Estimated by a model fitted to DFT

ML-estimated HSE06 predicts that Cl on O's site next to Mo on Ga's site in β-Ga2O3 (C2/m) has a binding energy (positive if they attract) (Cl_O(+1) + Mo_Ga(+3) → Cl_O–Mo_Ga(+4)) of -1.36 eV.
ML-estimated HSE06 predicts that the complex formed by substitutional barium on the hafnium site and substitutional phosphorus on the oxygen site in HfSiO4 (I41/amd) (remark: shallow levels aren't counted) has a transition level above valence band (+1/-1) of 3.06 eV.